Estimated by a model fitted to DFT

TiRu (110) [Pm-3m] on top of Pd2B (010) [Pnnm] / ML-r²SCAN+rVV10 / work of separation 3.63 J m-2
TiAl (110) [P4/mmm] on top of Ca4Al6O13 (100) [I-43m] / ML-r²SCAN+rVV10 (remark: this method failed a lab check: work of separation) / work of separation 1.3 J m-2
ZrTe5 (010) [Cmcm] on top of BeTe (111)A [F-43m] / ML-r²SCAN+rVV10 (remark: this method failed a lab check: work of separation) / work of separation 0.38 J m-2
ZrGe (110) [Pnma] on top of YSe (100) [Fm-3m] / ML-r²SCAN+rVV10 / work of separation 1.33 J m-2
La (0001) [P63/mmc] on top of TmMg (100) [Pm-3m] / ML-r²SCAN+rVV10 / work of separation 2.02 J m-2
Pm-3m TiRu(110) on Fd-3m LaMg2(100) / ML-r²SCAN+rVV10 / work of separation 2.71 J m-2
Nb3B4 (001) [Immm] on top of Mo2N (001) [I41/amd] / ML-r²SCAN+rVV10 / work of separation 3.91 J m-2
Cr (110) on top of LaB6 (111) (calcium hexaboride type) / ML-r²SCAN+rVV10 (remark: this method has passed no lab check, and failed one on pairs that react) / work of separation 3.12 J m-2
NdZn (111) [Pm-3m] on top of Cs2P3 (111) [Fmmm] / ML-r²SCAN+rVV10 (remark: this method failed a lab check: work of separation) / work of separation 0.95 J m-2
YCu5 (11-21) [P6/mmm] on top of AuZn (110) [Pm-3m] / ML-r²SCAN+rVV10 / work of separation 2.87 J m-2
CdTe (100) [F-43m] on top of SrTe (100) [Fm-3m] / ML-r²SCAN+rVV10 / work of separation 0.6 J m-2
CdTe (100) [F-43m] on top of GaP (110) [F-43m] / ML-r²SCAN+rVV10 / work of separation 0.4 J m-2
YB2 (11-20) [P6/mmm] on top of TiSi2 (111) [Fddd] / ML-r²SCAN+rVV10 / work of separation 2.93 J m-2
Bi2Te2S (0001) [R-3m] on top of NaAlF4 (010) [Cmcm] / ML-r²SCAN+rVV10 / work of separation 0.21 J m-2
Ta2Si (101) [I4/mcm] on top of Ti3AlC2 (0001) [P63/mmc] / ML-r²SCAN+rVV10 / work of separation 3.99 J m-2
TiN (001) on top of B-ended ScB2 (0001) (aluminium diboride type) / ML-r²SCAN+rVV10 (remark: this method has passed no lab check, and failed one on pairs that react) / work of separation 2.64 J m-2